Estimates, from a fitted model

Columns: ML-estimated mean atomic volume [Å³]; ML-estimated Young's modulus [GPa]
C7H3NPO5: 11.28, 19.9
Al9Ga13P22: 20.4, 129
Zn2AlH8Ge4S2O3: 15.27, 31.2
C2/m Ho5Ir2O12: 12.83, 183
Ti2SNiO6: 11.95, 140
FeAs1.4Se0.6: 15.84, 238
ErOs9Co4Si6: 13.34, 311
MoH6C2S2FO: 11.82, 21.0
HoGe2Se: 21.5, 106
CsCoCl4: 29.3, 16.8
SrLiBN2: 13.55, 78
HfH16C6S2O2Cl6: 13.55, 12.4
Sr2Fe2B4O11: 11.15, 119
Cu3C7BrS13: 20.6, 19.2
CsSmTe2: 40.1, 40.3
K3Sb5H8S4O24: 13.29, 35.4
Na3ZnNCl4O3: 19.31, 23.6
CaCoI4O12: 14.84, 55
Gd4Ir6O19: 12.25, 176
Ca2NaOsO6 (I4/m, tetragonal): 12.22, 108
MnGe3: 16.02, 139
Sr3Nb2O8: 15.30, 100
K2TeC2: 26.9, 28.6
YbIn1.98Sn0.02: 26.4, 71